Estimates for ideal, clean interfaces

Calculations on the Ru2Si(100)/hexagonal CdSe(10-10) interface with ML-estimated r²SCAN+rVV10 (remark: this method failed a lab check: work of separation) yield a work of separation of 2.1 J/m².
With ML-estimated r²SCAN+rVV10, we obtain for C2/m NbAs2(20-1) on P63/mmc PtSb(10-10) a work of separation of 1.2 J/m².
With ML-estimated r²SCAN+rVV10, we obtain for the Al(111)/NdHg(110) interface a work of separation of 1.8 J/m².
With ML-estimated r²SCAN+rVV10, we obtain for Ti(0001) on Li3PO4(010) (lithiophosphate structure) (remark: this method failed a lab check: a work of adhesion's change between two substrates) a work of separation of 1 J/m².
Calculations on the Cu3Ge(100)/La2O2Te(101) interface with ML-estimated r²SCAN+rVV10 (remark: this method failed a lab check: work of separation) yield a work of separation of 0.7 J/m².
With ML-estimated r²SCAN+rVV10, we obtain for P63/mmc NiSb(10-11) on Cmcm ScGe2(010) a work of separation of 2.7 J/m².
With ML-estimated r²SCAN+rVV10, we obtain for the LaRh(111)/TiSi2(010) (Cmcm) interface a work of separation of 3 J/m².
Calculations on the β-W(111)/Co2MnSi(111) interface with ML-estimated r²SCAN+rVV10 yield a work of separation of 6.3 J/m².
With ML-estimated r²SCAN+rVV10, we obtain for the YNi2(111)/Cr2AlC(0001) interface a work of separation of 3.7 J/m².
Calculations on the interface between Sr(111) and rock salt-structured MgO(001) with ML-estimated r²SCAN+rVV10 (remark: this method failed a lab check: a work of adhesion's change between two substrates) yield a work of separation of 0.3 J/m².
Calculations on the perovskite CaSnO3(100)/K2Te(110) interface with ML-estimated r²SCAN+rVV10 yield a work of separation of 0.8 J/m².
With ML-estimated r²SCAN+rVV10, we obtain for I4/mcm Ni2B(101) on Pbcn V2C(010) a work of separation of 4.8 J/m².
Calculations on Cmcm YGe(010) on P63mc MgTe(10-10) with ML-estimated r²SCAN+rVV10 (remark: this method failed a lab check: work of separation) yield a work of separation of 0.9 J/m².
With ML-estimated r²SCAN+rVV10, we obtain for the interface between TiN(001) and rock salt-structured NbN(110) (remark: this method has passed no lab check, and failed one on pairs that react) a work of separation of 2.6 J/m².
Calculations on Fm-3m LaH2(110) on I-42d CuAlS2(101) with ML-estimated r²SCAN+rVV10 (remark: this method failed a lab check: work of separation) yield a work of separation of 1.3 J/m².
With ML-estimated r²SCAN+rVV10, we obtain for the PtSi(100)/Pd(110) interface a work of separation of 4.4 J/m².